Neural-network predictions (not first-principles results)

1. K2Ta5N8 (P2/m), (20-1) surface: an ML model of the study of adsorption in HSE06 (starting from r²SCAN's structures) E_ads(H) from HSE06 -0.44 eV